Estimates for ideal, clean interfaces

- film of Ni$_3$B(010) on TaO$_2$(100): ML-predicted r2SCAN+rVV10 separation work 2.41 J/m^2
- film of TbTe(100) on VN(100): ML-predicted r2SCAN+rVV10 separation work 1.07 J/m^2
- P-6m2 InSe(0001) on I-42d SiO2(001): ML-predicted r2SCAN+rVV10 separation work 0.49 J/m^2
- Cmcm LaRh(001) on I4/mcm Ta2B(101): ML-predicted r2SCAN+rVV10 separation work 3.45 J/m^2
- fluorite-structured PbF$_2$(110) covered by Zr(0001): ML-predicted r2SCAN+rVV10 (remark: this method failed a lab check: a work of adhesion's change between two substrates) ideal work of separation (W$_{sep}$) 2.48 J/m^2
- film of Ir(111) on ZnSe(110): ML-predicted r2SCAN+rVV10 (remark: this method failed a lab check: work of separation) separation work 1.63 J/m^2
- film of RuO$_2$(101) on BaGeO$_3$(001): ML-predicted r2SCAN+rVV10 (remark: this method failed a lab check: work of separation) separation work 1.09 J/m^2
- film of Ra(100) on NiAl(110): ML-predicted r2SCAN+rVV10 separation work 1.25 J/m^2
- film of tetragonal MoO$_2$(101) on CoAl(100): ML-predicted r2SCAN+rVV10 separation work 3.81 J/m^2
- Li(110) on Ta3N5(110) (pseudobrookite structure): ML-predicted r2SCAN+rVV10 (remark: this method failed its lab check) ideal work of separation (W$_{sep}$) 1.67 J/m^2
- film of HoRh(111) on CaB$_2$O$_4$(001): ML-predicted r2SCAN+rVV10 (remark: this method failed a lab check: work of separation) separation work 1.03 J/m^2
- film of Ni(100) on Ti$_5$Te$_4$(100): ML-predicted r2SCAN+rVV10 separation work 1.71 J/m^2
- film of SrPd$_5$(10$\bar{1}$0) on PdS$_2$(001): ML-predicted r2SCAN+rVV10 (remark: this method failed a lab check: work of separation) separation work 1.53 J/m^2
- film of Ta$_5$B$_6$(010) on W$_2$B(101): ML-predicted r2SCAN+rVV10 separation work 5.9 J/m^2
- Hf(0001) on VN(001) (rock salt structure): ML-predicted r2SCAN+rVV10 (remark: this method has passed no lab check, and failed one on pairs that react) ideal work of separation (W$_{sep}$) 3.77 J/m^2
- film of TaAs$_2$(20$\bar{1}$) on Ba$_3$P$_2$O$_8$(01$\bar{1}$5): ML-predicted r2SCAN+rVV10 (remark: this method failed a lab check: work of separation) separation work 0.65 J/m^2
- film of TiRe(110) on BiI$_3$(01$\bar{1}$2): ML-predicted r2SCAN+rVV10 (remark: this method failed a lab check: work of separation) separation work 2.12 J/m^2
- film of Ni$_5$Ge$_3$(100) on BiPO$_4$(10$\bar{1}$0): ML-predicted r2SCAN+rVV10 (remark: this method failed a lab check: work of separation) separation work 1.31 J/m^2
- film of LaMg$_3$(110) on TbHg(110): ML-predicted r2SCAN+rVV10 separation work 2.03 J/m^2
- Fd-3m MgSc2S4(100) on P21/m HfS3(001): ML-predicted r2SCAN+rVV10 separation work 0.14 J/m^2
- rock salt-structured ZrC(110) covered by TiAl(101): ML-predicted r2SCAN+rVV10 (remark: this method has passed no lab check, and failed one on pairs that react) ideal work of separation (W$_{sep}$) 3.91 J/m^2
- CuAu(101) on SiO2(100) (rutile structure): ML-predicted r2SCAN+rVV10 (remark: this method failed a lab check: a work of adhesion's change between two substrates) ideal work of separation (W$_{sep}$) 0.44 J/m^2
- P4/mmm TiAl(101) on P63/mmc Ti(10-10): ML-predicted r2SCAN+rVV10 separation work 3.9 J/m^2
- Fd-3m ZrW2(100) on Im-3m Na(100): ML-predicted r2SCAN+rVV10 separation work 1.62 J/m^2
- film of Ni$_3$C(10$\bar{1}$4) on cubic TaN(100): ML-predicted r2SCAN+rVV10 separation work 3.39 J/m^2
- film of CuScS$_2$(11$\bar{2}$0) on MgF$_2$(110): ML-predicted r2SCAN+rVV10 separation work 1.08 J/m^2
- film of VB(010) on Pt$_3$Si(11$\bar{1}$): ML-predicted r2SCAN+rVV10 separation work 4.45 J/m^2
- Pnnm Pd2B(110) on P63mc CdBr2(0001) [4H polytype]: ML-predicted r2SCAN+rVV10 (remark: this method failed a lab check: work of separation) separation work 0.52 J/m^2
- film of SrCaSi(100) on CaSb$_2$O$_6$(11$\bar{2}$0): ML-predicted r2SCAN+rVV10 separation work 2.06 J/m^2
- film of LiF(100) on SnSb$_2$Te$_4$(0001): ML-predicted r2SCAN+rVV10 separation work 0.2 J/m^2
- film of Ba$_2$ZnN$_2$(001) on FeAs$_2$(101): ML-predicted r2SCAN+rVV10 separation work 1.03 J/m^2
- film of ZnCl$_2$(010) on CuInSe$_2$(101): ML-predicted r2SCAN+rVV10 separation work 0.63 J/m^2